Estimates, from a fitted model

# ML-estimated static dielectric constant; ML-estimated Debye characteristic temperature [K]; ML-estimated bandgap [eV]; ML-estimated energy of formation [eV/atom]; ML-estimated room-temperature thermal conductivity [W/m·K]
Rb3MoClO4: 6.0 200 4.60 -2.19 1.0
SmGeBO5: 11.0 520 5.56 -2.89 3.1
Mo8Zr3MgK2O32: 11.4 310 3.28 -2.42 2.2
MgBa2Si2Se7: 9.6 200 2.95 -1.41 0.78
CuZrLi2O4: 15.5 540 2.36 -2.50 4.0
Ba2ZnGe2Se7: 9.9 200 2.27 -1.17 0.78
ErKN4O12: 5.3 260 4.47 -0.98 1.5
NbTiSmO6 (#62): 37.6 480 3.46 -3.35 2.0